compound & method & remark & metal gate effective work function [eV] \\
\hline
SrCr/amorphous HfSiO$_{4}$ interface & ML-r2SCAN meta-GGA & a learned potential made the glass; this method failed a lab check & 3.67 \\
crystalline MoPtN$_{2}$/amorphous HfO$_{2}$ interface & ML-r2SCAN meta-GGA & a learned potential made the glass; this method failed a lab check & 4.50 \\
Mo$_{3}$Cd/amorphous Al$_{2}$O$_{3}$ interface, interfacial oxygen 4.5 nm⁻² & ML-r2SCAN meta-GGA & a learned potential made the glass; this method failed a lab check & 4.61 \\
YZr/amorphous ZrO$_{2}$ interface & ML-r2SCAN meta-GGA & a learned potential made the glass; this method failed a lab check & 3.60 \\
crystalline HfTiN$_{2}$/amorphous Al$_{2}$O$_{3}$ interface, interfacial oxygen 4.5 nm⁻² & ML-r2SCAN meta-GGA & a learned potential made the glass; this method failed a lab check & 4.87 \\
Hf3Be on amorphous ZrO2 with 7 O/nm² between them & ML-r2SCAN meta-GGA & a learned potential made the glass; this method failed a lab check & 3.57 \\
Mo$_{3}$Co/amorphous Al$_{2}$O$_{3}$ interface & ML-r2SCAN meta-GGA & a learned potential made the glass; this method failed a lab check & 4.04 \\
largely disordered LaRe on amorphous HfO2 & ML-r2SCAN meta-GGA & a learned potential made the glass; this method failed a lab check & 3.34 \\